Machine-learning estimates, not calculations

tetragonal MoO₂(100) on top of ZnO(101̄0) was studied in ML-r2SCAN+rVV10 (remark: this method failed a lab check: work of separation), where its work of separation per unit area equals 0.56 J m⁻². AgCuS(001) on top of ThO₂(111) was studied in ML-r2SCAN+rVV10, where its work of separation per unit area equals 0.94 J m⁻². Within ML-r2SCAN+rVV10, SrTl(100) on top of LaCuOSe(102) (remark: this method failed a lab check: work of separation) is found to have a work of separation per unit area of 1.07 J m⁻². NiSb(101̄1) on top of MgSiAs₂(101) was studied in ML-r2SCAN+rVV10 (remark: this method failed a lab check: work of separation), where its work of separation per unit area equals 1.6 J m⁻². I-4 Cu2ZnGeTe4(100) on P63/mmc InGaO3(11-20) was studied in ML-r2SCAN+rVV10, where its work of separation per unit area equals 0.59 J m⁻². Within ML-r2SCAN+rVV10, ZrSiSe(001) on top of MgTa₂O₆(101) (remark: this method failed a lab check: work of separation) is found to have a work of separation per unit area of 0.34 J m⁻². P4/mmm TiAl(001) on P63/mmc Co(0001) was studied in ML-r2SCAN+rVV10, where its work of separation per unit area equals 5.05 J m⁻². Im-3m Nb(110) on P63/mmc PdTe(10-10) was studied in ML-r2SCAN+rVV10, where its work of separation per unit area equals 3.06 J m⁻². Within ML-r2SCAN+rVV10, Pm-3m HoTl(111) on Pm-3m NbIr3(111) is found to have a work of separation per unit area of 3.58 J m⁻². Within ML-r2SCAN+rVV10, Im-3m K(100) on Pnma CaTiO3(010) (remark: this method failed a lab check: work of separation) is found to have a work of separation per unit area of 1.15 J m⁻². Within ML-r2SCAN+rVV10, Ta₄AlC₃(0001) on top of Re(0001) is found to have a work of separation per unit area of 5.52 J m⁻². Within ML-r2SCAN+rVV10, Zr₃Si(100) on top of GaP(100) (remark: this method failed a lab check: work of separation) is found to have a work of separation per unit area of 3.78 J m⁻².